In₃Ag₃Sn₂(101̄4) surface (space group R3m); ML-r2SCAN; surface energy σ 0.45 J m⁻²
LiLa7Zn8 (space group P4/mmm); ML-r2SCAN; estimated energy gap 0.00 eV
MgZnGa (space group P6₃mc); ML-r2SCAN; ħω_p 6.58 eV
Ga2GeSe4 (space group P-3m1); ML-r2SCAN+rVV10; conduction-band effective mass 0.206 m₀
CuMoC₂O₄BrH₅ (space group P1̄); ML-r2SCAN; conduction-band effective mass 17.2 m₀
a-La–W (65 at.% La and 35 at.% W); ML-r2SCAN+rVV10 (remark: a learned potential made the glass); Young's modulus 38.3 GPa
DyPdSn (space group Pnma), (100) surface; ML-r2SCAN; WF 2.70 eV
Mg₇Pt₂ (space group C2/m); ML-r2SCAN; K_0 63 GPa